crystal, space group, theory, E_form [eV/atom]
In₃CoCa₃Ge₂, "P6̄2m, #189", ML-r2SCAN, -0.47
AlTeI, "Pnma, #62", ML-optB86b-vdW, -0.52
CrScP₂O₈, "Imm2, #44", ML-HSE06, -2.69
Ba₂C₂At, "C2/c, #15", ML-r2SCAN+rVV10, -0.73
Pr₂PbS₄, "I4̄2d, #122", ML-r2SCAN+rVV10, -1.92
Nb₄LiSe₈, "P3₁, #144", ML-r2SCAN+rVV10, -1.06
K₂GeSe₃, "C2/m, #12", ML-r2SCAN+rVV10, -1.00
Zr₃GeC, "Pnma, #62", ML-r2SCAN, -0.88
BeIn2Te4, I-4, ML-r2SCAN+rVV10, -0.43
SnTiTe₄, "P3, #143", ML-r2SCAN+D4, -0.47
Al₁₂Cu₅Sr₂, "R3̄m, #166", ML-r2SCAN, -0.22
Rh₈Mo, "R3̄m, #166", ML-r2SCAN, -0.10
W₂Mo₂TiTaN₂, "P1, #1", ML-r2SCAN, -0.68
K3La2V3O12, C2/c, ML-r2SCAN+U, -2.90
Hf₁₂Zr₁₂Si₁₅Bi, "Imm2, #44", ML-r2SCAN, -0.85
Hf3O4, P21, ML-r2SCAN, -3.20
ScLa₃K₄S₈, "P1̄, #2", ML-r2SCAN+rVV10, -2.14
Pb₂SeI₆, "P4/mnc, #128", ML-r2SCAN+rVV10, -0.44
Sr2Pa7GaBr15, Imm2, ML-r2SCAN+rVV10, -1.52
Sn₂CdNiO₆, "R3m, #160", ML-r2SCAN+U, -1.64
AgSrP₃S₉, "P1̄, #2", ML-r2SCAN, -0.59
PdCu₄O₅, "Cccm, #66", ML-r2SCAN+U+rVV10, -0.75
HfHg4Pd3Cl24, Pm, ML-r2SCAN+rVV10, -0.92
ZnGeSb₂, "R32, #155", ML-r2SCAN, 0.12